At the ML-r2SCAN meta-GGA level, orthorhombic Mn3Pt5 [Cmmm, #65] shows a hydrostatic bulk modulus of 200 GPa.
According to ML-r2SCAN with HSE06 band edges, Rh2Sn on Si(001) (remark: this method failed a lab check) has a hole barrier of 0.49 eV.
According to ML-r2SCAN+U, rhombohedral F6NbTl [R-3, #148] has an estimated least direct gap of 4.68 eV.
According to ML-r2SCAN meta-GGA, orthorhombic F5KTh [Pbcm, #57] has a net magnetic moment of 0.000 μB/atom.